Machine-learning estimates, not calculations

estimated HSE06 gives P replacing O paired with an Al vacancy in corundum (aluminum oxide) a binding energy (neutral pair from neutral constituents, energy cost of separating the pair) of 6.83 eV.
estimated HSE06 gives As replacing Ga paired with an O vacancy in β-gallium(III) oxide (C2/m) a binding energy (neutral pair from neutral constituents, energy cost of separating the pair) of 0.82 eV.
estimated HSE06 gives As on N's site next to F on N's site in wurtzite GaN (P63mc) a binding energy (As_N[0] + F_N[0] -> (As_N–F_N)[0], energy cost of separating the pair) of 0.84 eV.
surrogate HSE06 predicts that In replacing Hf paired with La replacing Hf in m-hafnia has a binding energy (In_Hf[-] + La_Hf[-] -> (In_Hf–La_Hf)[2-], energy cost of separating the pair) of -0.06 eV.